Within ML-DFT (r2SCAN), Mn2MoSi (Fm-3m, cubic) is found to have a bulk modulus B_0 of 276 GPa.
Zr3Ni2PdAl3 (Pmm2, orthorhombic) was studied in ML-DFT (r2SCAN), where its bulk modulus B_0 equals 144 GPa.
AlCu22Ge6Te11 (P3m1, trigonal) was studied in ML-r2SCAN+rVV10, where its bulk modulus B_0 equals 56 GPa.
MgTi6ZnSi6N8 (P-3m1) was studied in ML-DFT (r2SCAN), where its bulk modulus B_0 equals 188 GPa.
Mn3Sn (I4/mmm, tetragonal) was studied in ML-DFT (r2SCAN), where its bulk modulus B_0 equals 82 GPa.
Within ML-DFT (r2SCAN), BaAlZn5InN6 (Pc, monoclinic) is found to have a bulk modulus B_0 of 139 GPa.
Y6NiZn5 (Cmmm, orthorhombic) was studied in ML-DFT (r2SCAN), where its bulk modulus B_0 equals 68 GPa.
Within ML-DFT (r2SCAN), Y4P3C5 (C2/m, monoclinic) is found to have a bulk modulus B_0 of 104 GPa.
Mn2Be2C3 (P6_3/mmc, hexagonal) was studied in ML-DFT (r2SCAN), where its bulk modulus B_0 equals 244 GPa.
Within ML-r2SCAN+rVV10, CaIr2C2 (Fddd, orthorhombic) is found to have a bulk modulus B_0 of 202 GPa.
Al2In3Ga4Ag9 (P-3m1, trigonal) was studied in ML-DFT (r2SCAN), where its bulk modulus B_0 equals 78 GPa.
Within ML-DFT (r2SCAN), PbCd6O8 (Fm-3m, cubic) is found to have a bulk modulus B_0 of 129 GPa.
Ca4Y15Hf5Al12 (Cm) was studied in ML-DFT (r2SCAN), where its bulk modulus B_0 equals 58 GPa.
La2ScRh4Ge3 (P-4m2) was studied in ML-DFT (r2SCAN), where its bulk modulus B_0 equals 129 GPa.
Within ML-r2SCAN+rVV10, C28H40B2N8Ni (P-1, triclinic) is found to have a bulk modulus B_0 of 12.2 GPa.
Y2MgPdO6 (P2_1/c, monoclinic) was studied in ML-DFT (PBEsol), where its bulk modulus B_0 equals 170 GPa.
Hg5In2F12 (C2/c, monoclinic) was studied in ML-DFT (r2SCAN), where its bulk modulus B_0 equals 54 GPa.
Ca2GaIn (Amm2) was studied in ML-DFT (r2SCAN), where its bulk modulus B_0 equals 37.9 GPa.
Mn2V2Ag21Pd7 (P4/mmm, tetragonal) was studied in ML-DFT (r2SCAN), where its bulk modulus B_0 equals 118 GPa.
Ba3Sr3Ge2O2 (Pm, monoclinic) was studied in ML-r2SCAN+rVV10, where its bulk modulus B_0 equals 42.8 GPa.
Within ML-r2SCAN+rVV10, RbLaY3VTe6 (P212121) is found to have a bulk modulus B_0 of 44.5 GPa.
Sr3Ta2Ti3O12 (P63mc) was studied in ML-DFT (r2SCAN), where its bulk modulus B_0 equals 157 GPa.
Within ML-DFT (r2SCAN), Ta9Nb2 (P312, trigonal) is found to have a bulk modulus B_0 of 198 GPa.
LiTlZrSe3 (P2_1/m, monoclinic) was studied in ML-r2SCAN+rVV10, where its bulk modulus B_0 equals 34.1 GPa.